# Neural-network predictions for real and hypothetical materials (not simulated directly)

## LaMgSbO (P4/nmm, No. 129), at T = 300 K
ML-r²SCAN results
isotopically pure κph: 5.2 W/(m K)

## Al5Ga5GeSb2Se7 (I-42m)
ML-r2SCAN+rVV10 results
isotopically pure average lattice thermal conductivity at 300 K (r2SCAN, BTE): 10.8 W/(m K)